BaSb2S4 (space group Cc)
functional: ML-r2SCAN+rVV10 shifted to the HSE06 gap
long-wavelength refractive index: 2.69

Zr3ScCo4SiGe4 (space group P4/mmm)
functional: ML-DFT (r2SCAN)
magnetization M: 0.001 μB/atom

Mn2Pt3Ge (manganese platinum germanide) (space group P6_3/mmc)
functional: ML-DFT (r2SCAN)
minimum reflectance of the dip: 50.8 %

Fe6Ta5Au intermetallic (space group P2/m)
functional: ML-DFT (r2SCAN)
DOS(EF) (with SOC): 0.640 per eV per atom

NaLiCa3O4 (sodium lithium calcium oxide) (space group Cm)
functional: ML-r2SCAN shifted to the HSE06 gap
long-wavelength refractive index: 1.75

HgGa4As4Se (space group R3m), La on Hg's site, in the growth that favours it most
functional: ML-r2SCAN+rVV10 with HSE06 band edges
remark: further charges may be stable
E_form at the VBM (q = 0): 2.37 eV

La3AlO6 (space group Cmc21), interstitial La
functional: ML-r2SCAN with HSE06 band edges
remark: further charges may be stable
trap depth Ec − Et (0/-1): 0.62 eV

TaSiN3 (space group C2/m)
functional: ML-DFT (r2SCAN)
predicted minimum vertical gap between the valence and conduction bands: 1.68 eV

Gd9Y10Tm5O36 (gadolinium yttrium thulium oxide) (space group Pm)
functional: ML-DFT (r2SCAN)
maximum longitudinal piezoelectric strain coefficient: 1.0 pC/N

ScAl2O4 (scandium aluminum oxide) (space group C2/c)
functional: ML-DFT (r2SCAN)
shear-wave speed cs: 5.02 km s⁻¹

yttrium orthophosphate (space group I4_1/amd), N_O center, defect formation energy minimized over growth conditions
functional: ML-r2SCAN with HSE06 band edges
remark: further charges may be stable
E_form at the VBM (q = 0): 2.16 eV

Ge8Pd3Pt (space group P-3m1)
functional: ML-DFT (r2SCAN)
ħω_p (intraband, unscreened): 5.43 eV